Estimates, from a fitted model

Columns: ML-estimated elastic modulus E [GPa]; ML-estimated highest phonon frequency [wavenumbers]; ML-estimated Debye temperature [kelvin]
CuYSe2 (copper yttrium selenide) (C2/m, monoclinic): 70 220 230
Ti0.36Ta0.43Nb0.0084V0.2016C: 505 720 680
Mg2.82Te0.01As1.5Pd0.18Pb0.49: 68 300 280
La2BC: 75 700 250
intermetallic Al5Ni4Au: 170 360 400
intermetallic Sn2.9285Ni1.9495Cu0.1Tc0.022: 130 250 290
LaNbSe4: 65 270 220
MoSi (molybdenum silicide) (Pm-3m, cubic): 280 350 500
intermetallic Ta0.9Mo0.1: 200 190 270
Er3Bi5O12 (erbium bismuth oxide): 110 650 280
As0.1Pd0.9: 120 220 250
LiTiInN (lithium titanium indium nitride): 150 580 400
intermetallic AuCu4Sc: 150 310 300
Ti0.74Zr0.26B2 (titanium zirconium boride): 555 870 1100
BaSb (barium antimonide): 43 150 180
intermetallic Pt0.95Rh0.05: 170 200 240